Output of a DFT surrogate for known or invented materials (not simulated directly)

Formula & Space group & Method & Cohesive energy with spin-orbit coupling [eV/atom] \\
\hline
LaAu2Ga4 & Pnma & ML-r²SCAN & 3.75 \\
Cs4GeO4 & P-1, #2 & ML-r²SCAN & 3.71 \\
SrLaAgTe2Se & P-1 & ML-r²SCAN+rVV10 & 4.30 \\
AlPaO4 & I4_1/amd, #141 & ML-r²SCAN & 7.04 \\
Lu3SbN2 & P6_3/mmc, #194 & ML-r²SCAN & 5.78 \\
Ca5LuSn4Pt & P-3m1, #164 & ML-r²SCAN & 3.70 \\
TaMnIrZn & I-4m2, #119 & ML-r²SCAN & 5.04 \\
C44H22F4N4 & P-1, #2 & ML-r²SCAN+rVV10 & 5.61 \\